Machine-learning estimates, not calculations

ML-r²SCAN+rVV10 predicts that CrB-type TaB (111) grown on tetragonal ScVO4 (101) (remark: this method failed a lab check: work of separation) has an ideal work of separation (W_sep) of 1.91 J/m2.
ML-r²SCAN+rVV10 gives Be (0001) deposited on MoO2 (100) (remark: this method has passed no lab check, and failed one on pairs that react) a separation work of 1.99 J/m2.
ML-r²SCAN+rVV10 gives Ca (001) deposited on Nb2O5 (110) (remark: this method failed a lab check: a work of adhesion's change between two substrates) a separation work of 2.31 J/m2.
ML-r²SCAN+rVV10 predicts that Ni (111) deposited on Ta2O5 (100) (remark: this method failed a lab check: a work of adhesion's change between two substrates) has a separation work of 1.22 J/m2.
ML-r²SCAN+rVV10 gives C2/m NbTe2(20-1) on P-4m2 CdZnTe2(100) [zincblende (110)] (remark: this method failed a lab check: work of separation) an ideal work of separation (W_sep) of 0.24 J/m2.
ML-r²SCAN+rVV10 predicts that tetragonal TiAl (001) grown on chalcopyrite AgAlTe2 (103) (remark: this method failed a lab check: work of separation) has an ideal work of separation (W_sep) of 2.74 J/m2.
ML-r²SCAN+rVV10 predicts that tetragonal ZnF2 (100) grown on antifluorite Mg2Si (110) has an ideal work of separation (W_sep) of 1.71 J/m2.
ML-r²SCAN+rVV10 gives hexagonal LiPd (10-11) grown on monoclinic NbSb2 (001) an ideal work of separation (W_sep) of 2.19 J/m2.
ML-r²SCAN+rVV10 gives cubic PdCu3 (100) grown on fcc Al (100) an ideal work of separation (W_sep) of 3.8 J/m2.
ML-r²SCAN+rVV10 predicts that cubic ZrRu (110) grown on orthorhombic Nb3B4 (101) has an ideal work of separation (W_sep) of 5.25 J/m2.
ML-r²SCAN+rVV10 gives hexagonal YB2 (11-20) grown on cubic CaS (100) (remark: this method failed a lab check: work of separation) an ideal work of separation (W_sep) of 0.8 J/m2.
ML-r²SCAN+rVV10 gives AgMg (110) deposited on TiO2-terminated SrTiO3 (001) (remark: this method failed a lab check: a work of adhesion's change between two substrates) a separation work of 1.29 J/m2.
ML-r²SCAN+rVV10 predicts that tetragonal CoPt (001) grown on spinel MgSc2S4 (100) (remark: this method failed a lab check: work of separation) has an ideal work of separation (W_sep) of 1.96 J/m2.
ML-r²SCAN+rVV10 predicts that bcc Nb (111) grown on cubic BaO (100) (remark: this method failed a lab check: work of separation) has an ideal work of separation (W_sep) of 1.83 J/m2.
ML-r²SCAN+rVV10 predicts that fcc Pd (111) grown on anti-Ruddlesden–Popper Ca4Bi2O (001) (remark: this method failed a lab check: work of separation) has an ideal work of separation (W_sep) of 2.07 J/m2.
ML-r²SCAN+rVV10 predicts that F-43m SiGe(110) on Ia-3 Y2O3(110) has an ideal work of separation (W_sep) of 1.96 J/m2.
ML-r²SCAN+rVV10 predicts that rhombohedral NaInS2 (10-11) grown on 4H-CdBr2 (0001) has an ideal work of separation (W_sep) of 0.21 J/m2.
ML-r²SCAN+rVV10 predicts that cubic CoSi (110) grown on fcc Th (111) has an ideal work of separation (W_sep) of 3.38 J/m2.
ML-r²SCAN+rVV10 gives F-43m AlP(110) on Fm-3m Na2O(110) an ideal work of separation (W_sep) of 2.14 J/m2.
ML-r²SCAN+rVV10 predicts that hexagonal Nb5N6 (0001) grown on cubic AuZn (100) has an ideal work of separation (W_sep) of 2.2 J/m2.
ML-r²SCAN+rVV10 predicts that tetragonal WB (001) grown on cubic SrMg (100) has an ideal work of separation (W_sep) of 2.1 J/m2.
ML-r²SCAN+rVV10 predicts that Pnma Cr3C2(001) on Cmc21 Ca3Ti2O7(100) (remark: this method failed a lab check: work of separation) has an ideal work of separation (W_sep) of 1.59 J/m2.
ML-r²SCAN+rVV10 predicts that orthorhombic Nb5B6 (010) grown on monoclinic LaVO4 (010) (remark: this method failed a lab check: work of separation) has an ideal work of separation (W_sep) of 2.24 J/m2.
ML-r²SCAN+rVV10 gives AuCu3-type TmIn3 (100) grown on tetragonal TiSb2 (110) an ideal work of separation (W_sep) of 1.77 J/m2.